H4ZnP8 (space group I41/a, no. 88), S at the P position, in the growth that favours it most by ML-r²SCAN with HSE06 band edges (remark: further charges may be stable) → defect formation energy at mid-gap 1.39 eV
monolayer MoSSe (S side down) on Ti2CCl2 by ML-r²SCAN+rVV10 with HSE06 band edges (remark: this method failed a lab check) → n-type Schottky barrier height 0.38 eV
CuPO4 (space group C2/m, no. 12), Cu vacancy defect by ML-HSE (remark: further charges may be stable) → (-1/0) level relative to the valence band maximum 1.35 eV
Zn4In12CoCu2 (space group R3) by ML-r²SCAN → predicted E_g 0.00 eV
RuDy2Rh (space group Pmm2, no. 25) by ML-r²SCAN → room-temperature resistivity 10.1 μΩ cm
InNi on amorphous HfO2 with 2 O/nm² between them by ML-r²SCAN (remark: a learned potential made the glass) → unrelaxed W_sep 1.57 J m⁻²
Ba3Ti3Al18Fe6Ni2 (space group C2, no. 5) by ML-r²SCAN → bare plasma frequency ω_pl 1.76 eV
a-PrAlO3 gate dielectric on 3C-SiC by ML-r²SCAN with hybrid band edges (remark: a learned potential made the glass; this method failed a lab check; 4f levels left out) → electron tunneling barrier 2.93 eV
junction between AlxGa1−xAs (x = 0.0625) and AlAs1−xSbx (x = 0.625), coherently strained to (001)-oriented GaAs by ML-HSE06 + spin-orbit coupling (remark: this method failed a lab check) → valence-band edge of Al0.0625Ga0.9375As above that of AlAs0.375Sb0.625 -0.43 eV
Cu6SbAs (space group I213) by ML-rev-vdW-DF2 → predicted E_g 0.00 eV
junction between In0.125Al0.625Ga0.25N and In0.25Al0.3125Ga0.4375N, coherently strained to (0001)-oriented GaN by ML-HSE06 + spin-orbit coupling (remark: this method failed a lab check) → valence-band edge of In0.125Al0.625Ga0.25N above that of In0.25Al0.3125Ga0.4375N -0.33 eV
La3Y3Ga8Co15 (space group Pmn21, no. 31) by ML-r²SCAN → bulk modulus 103 GPa
Mg2Ge2As3P (space group C2), (100) surface, from the bulk band edges by ML-r²SCAN → ionisation energy 5.36 eV
Sr2OTe (space group P4/nmm), (001) surface, from the bulk band edges by ML-HSE → ionisation energy 4.76 eV
HgCd2TeSe2 (space group Cc, no. 9) by ML-r²SCAN+rVV10 (remark: without LO-TO splitting) → ω_max(Γ) 185 cm^-1
AgPd3S4 (space group P42/m, no. 84) by ML-r²SCAN+rVV10 → predicted E_g 0.00 eV
CsAuSnS3 (space group C2/m, no. 12) by ML-HSE → predicted E_g 2.53 eV
Ca4Sc3Ir6N2O17 (space group R-3m, no. 166), (01-12) face by ML-r²SCAN → work function φ 4.18 eV
Th2Ga3 (space group Immm, no. 71), (211) face by ML-r²SCAN → work function φ 3.63 eV
amorphous W63Nb30Al7 oxide by ML-r²SCAN+rVV10 (remark: a learned potential made the glass) → tensile modulus 40.2 GPa
C13H13AgN4O4S (space group P-1) by ML-r²SCAN+rVV10 → effective hole mass 9.4 m_0
Nb3Al4Co8Pt (space group P4mm, no. 99), Al and Nb on each other's sites, charge: 0 by ML-r²SCAN → energy required to interchange two atoms on nearby lattice sites 0.31 eV
MgPtIn (space group Pnma, no. 62), (001) face by ML-r²SCAN+rVV10 → work function φ 3.90 eV
amorphous Ga4Si20S76 (at.%) by an ML model of a learned potential → density 1.83 g cm⁻³